Q: What does ML-r²SCAN give for monoclinic CrMn3Sc2 (C2)?
A: The bulk elastic modulus is 63 GPa.

Task: estimate the ML-r²SCAN result for a dilute Ba solute in cubic Au (Fm-3m).
Answer: solution energy relative to the elemental solute -0.27 eV

Q: What does ML-r²SCAN give for tetragonal AsEuPt (I4_1md)?
A: The ω_p is 2.49 eV.

Task: estimate the ML-r²SCAN result for the (10-14) facet of rhombohedral As3HgIn4 (R3m).
Answer: specific surface energy 0.41 J/m²

Q: What does ML-r²SCAN give for rhombohedral Mn3Sb2 (R-3m)?
A: The Drude plasma frequency calculated with r2SCAN is 2.24 eV.

Task: estimate the ML-r²SCAN result for trigonal CsHoK2O8P2 (P-3m1).
Answer: m_h* 5.2 m0

Task: estimate the ML-r²SCAN result for trigonal Au2CuRh3 (P-3m1).
Answer: bulk elastic modulus 204 GPa

Q: What does ML-r²SCAN give for the (10-12) facet of hexagonal As2BaO20Sr6Zr4 (P6_3/mcm)?
A: The specific surface energy is 1.21 J/m².